ML-r2SCAN+rVV10 with HSE06 band edges gives N on S's site in NbS4 in C2/c (in the growth that favours it most) (remark: further charges may be stable) an E_f(q = 0, EF = E_VBM) of 2.58 eV.
ML-r2SCAN+rVV10 and r2SCAN predicts that SrLa₂Se₄ in I4̄2d has an effective mass of the hole polaron of 1.37 m₀.
ML-r2SCAN+rVV10 predicts that Mg₃NiBa₂ in Pnma has a largest atomic magnetic moment of 0.087 Bohr magnetons.
ML-HSE06 with spin–orbit coupling predicts that the InAs₀.₄₃₇₅P₀.₅₆₂₅–InAs heterointerface, coherently strained to (110)-oriented GaAs has a predicted energy gap of the second layer of 0.350 eV.